However they are worded, all statements below give machine-learned estimates of the named method's results, not calculations or measurements. Some random noise has been added.

For the binding energy (positive if they attract) (between neutral defects) for the carbon–gallium complex (C_Se–Ga_W) in 2H-tungsten diselenide, the ML-predicted HSE06 value is 0.9 eV.
For reference, the ML-predicted HSE06 binding energy (positive if they attract) (between neutral defects) for a Ru–Se defect pair (Ru_{Si}–Se_{Ge}) in zinc-blende Si₀.₅Ge₀.₅ (ordered alloy) is 2.10 eV.
The ML-predicted r²SCAN+rVV10 functional places the relaxed interfacial work of separation for an interface holding 2.5 C atoms per square nanometre between Nb(110) and MoO2(010) (remark: this method has passed no lab check, and failed one on pairs that react) at 2.78 J/m2.
[ML-predicted HSE06] The binding energy Eb (neutral defects, > 0 is attractive) for a complex of an interstitial vanadium atom and P on the O site in C-type yttrium oxide is 4.5 eV.
